Rough figures, taken from calculations and perturbed at random

Compound  Space group  Case  Theory  Remark  Result
rock-salt MgO  -  Li substituting for Mg next to Ti on the Mg sublattice  approximate HSE06  -  depth of the 0/-1 level below the CBM 1.88 eV
InGaZnO4  P2/m  nearest-neighbour pair of a single In vacancy and substitutional Li on the Zn site, an ordered alloy  approximate HSE06  the host may rearrange around Li_Zn–v_In(-1); Li_Zn–v_In can rearrange into a lower defect  charge transition level (-1/-3) below the conduction band minimum 1.73 eV
wurtzite AlN  P63mc  Ge_Al substitutional defect as a nearest neighbour of the Ca-on-Al substitution  approximate HSE06  -  CBM-referenced depth of ε(+2/+1) 5.63 eV
rhombohedral LaAlO3  R-3c  nearest-neighbor pair of substitutional strontium on the lanthanum sublattice and hafnium on the aluminum site  approximate HSE06  -  +2/+1 transition level relative to the CBM (downward) 5.35 eV